Machine-learning estimates, not calculations

When the complex formed by a Ca dopant on a Zr site and Mn at an interstitial site in monoclinic zirconia (P2$_{1}$/c) is calculated with ML-estimated HSE06 hybrid DFT, the association energy (isolated defects minus complex) for Ca$_\text{Zr}^{0}$ + Mn$_\text{i}^{+3}$ → (Ca$_\text{Zr}$-Mn$_\text{i}$)$^{+3}$ is 1.31 eV.
We ran ML-predicted HSE06 hybrid DFT on the complex formed by a Ba dopant on a Ga site and H at an interstitial site in gallium phosphide (GaP) and found that its association energy (isolated defects minus complex) for E$_{F}$ at the VBM is 0.57 eV.
When the complex formed by a B dopant on a Si site and a C dopant on a Ge site in zinc blende SiGe (compositionally ordered alloy) is calculated with estimated HSE06 hybrid DFT, the association energy (isolated defects minus complex) for E$_{F}$ at the VBM is -0.48 eV.
We ran estimated HSE06 hybrid DFT on Y on Hf's site next to interstitial Co in monoclinic HfO2 (P21/c) (remark: shallow levels aren't counted) and found that its donor level (0/+1) above E$_{v}$ is 3.03 eV.
When Cl on N's site next to Cl on N's site in wurtzite GaN (P63mc) is calculated with ML-HSE06 hybrid DFT, the association energy (isolated defects minus complex) for E$_{F}$ at the VBM is -1.54 eV.
We ran ML-predicted HSE06 hybrid DFT on the complex formed by a Se dopant on an O site and a W dopant on a Ge site in rutile germanium dioxide (P4$_{2}$/mnm) (remark: shallow levels aren't counted) and found that its transition level (+2/+4) below E$_{c}$ is 3.54 eV.
We ran surrogate HSE06 hybrid DFT on the complex formed by a Sr dopant on an In site and Mn at an interstitial site in indium phosphide (InP) and found that its association energy (isolated defects minus complex) for E$_{F}$ at the VBM is 0.81 eV.
When the complex formed by a substitutional Al impurity and Mn at an interstitial site in silicon (Si) is calculated with estimated HSE06 hybrid DFT (remark: shallow levels aren't counted), the donor level (0/+1) above E$_{v}$ is 0.88 eV.
When the complex formed by a Nb dopant on a Si site and a Re dopant on a Si site in α-quartz silica (P3$_{2}$21) is calculated with ML-estimated HSE06 hybrid DFT (remark: shallow levels aren't counted), the double acceptor level (-2/-1) above E$_{v}$ is 7.11 eV.
We ran ML-predicted HSE06 hybrid DFT on the complex formed by a Be dopant on a Ga site and an Y dopant on an In site in CuAu-I ordered InGaAs$_{2}$ (compositionally ordered alloy) and found that its association energy (isolated defects minus complex) for E$_{F}$ at the VBM is 0.02 eV.
When the complex formed by an In dopant on a Sn site and an In dopant on a Sn site in tetragonal rutile tin dioxide is calculated with estimated HSE06 hybrid DFT, the association energy (isolated defects minus complex) for In$_\text{Sn}^{0}$ + In$_\text{Sn}^{0}$ → (In$_\text{Sn}$-In$_\text{Sn}$)$^{0}$ is 0.73 eV.
We ran ML-predicted HSE06 hybrid DFT on the complex formed by an As dopant on a N site and a Ga dopant on an Al site in aluminum nitride (AlN) and found that its association energy (isolated defects minus complex) for As$_\text{N}^{+1}$ + Ga$_\text{Al}^{0}$ → (As$_\text{N}$-Ga$_\text{Al}$)$^{+1}$ is 0.19 eV.
We ran ML-predicted r2SCAN meta-GGA on Sb$_\text{i}$ migration in β-silicon nitride (q=+3) and found that its migration barrier is 0.37 eV.
We ran estimated HSE06 hybrid DFT on the complex formed by an O dopant on an As site and a Ta dopant on a B site in cubic boron arsenide (remark: shallow levels aren't counted) and found that its acceptor level (-1/0) above E$_{v}$ is 1.4 eV.
When the complex formed by a Be dopant on a Ga site and a Zr dopant on a Ga site in gallium arsenide (GaAs) is calculated with ML-HSE06 hybrid DFT, the association energy (isolated defects minus complex) for E$_{F}$ at the VBM is 0.31 eV.
When the complex formed by a Ga dopant on an Al site and a Sr dopant on an Al site in alpha-alumina is calculated with ML-predicted HSE06 hybrid DFT (remark: shallow levels aren't counted), the double donor level (+1/+2) above E$_{v}$ is 0.34 eV.